Al$_{8}$La$_{4}$Pt$_{6}$TiZr (space group P2$_{1}$/m) by ML-r2SCAN → imaginary dielectric function ε$_{2}$ (interband only) at 1.25 eV 27
CoNi$_{2}$ (space group I4$_{1}$/amd) by ML-r2SCAN → imaginary dielectric function ε$_{2}$ (interband only) at 1.25 eV 33
SiTeU (space group I4/mmm) by ML-r2SCAN → imaginary dielectric function ε$_{2}$ (interband only) at 1.25 eV 17
CaIn$_{2}$Y (space group Fm-3m) by ML-r2SCAN → imaginary dielectric function ε$_{2}$ (interband only) at 1.25 eV 15
GaLa$_{2}$Sn (space group Imm2) by ML-r2SCAN → imaginary dielectric function ε$_{2}$ (interband only) at 1.25 eV 20
MgRh$_{2}$Sn (space group Fm-3m) by ML-r2SCAN → imaginary dielectric function ε$_{2}$ (interband only) at 1.25 eV 20
Sn2SbSe (space group R-3m) by ML-r2SCAN → imaginary dielectric function ε$_{2}$ (interband only) at 1.25 eV 29
La4Sc2GaCu3Pd2 (space group R-3m) by ML-r2SCAN → imaginary dielectric function ε$_{2}$ (interband only) at 1.25 eV 31
Au$_{2}$Hf$_{2}$InIrV$_{4}$ (space group P1) by ML-r2SCAN → imaginary dielectric function ε$_{2}$ (interband only) at 1.25 eV 32
RuY$_{5}$ (space group Cmmm) by ML-r2SCAN → imaginary dielectric function ε$_{2}$ (interband only) at 1.25 eV 25
TaPd3In2 (space group P4/mmm) by ML-r2SCAN → imaginary dielectric function ε$_{2}$ (interband only) at 1.25 eV 23
PdZn (space group Pmma) by ML-r2SCAN → imaginary dielectric function ε$_{2}$ (interband only) at 1.25 eV 16
Ti5Ca4Cu (space group I4mm) by ML-r2SCAN → imaginary dielectric function ε$_{2}$ (interband only) at 1.25 eV 29
BGa$_{10}$Rh$_{4}$Sr$_{3}$ (space group F-43m) by ML-r2SCAN → imaginary dielectric function ε$_{2}$ (interband only) at 1.25 eV 25
Mg$_{3}$Rh$_{2}$Zr (space group Amm2) by ML-r2SCAN → imaginary dielectric function ε$_{2}$ (interband only) at 1.25 eV 30
As$_{2}$BaRhRu (space group I-4m2) by ML-r2SCAN → imaginary dielectric function ε$_{2}$ (interband only) at 1.25 eV 15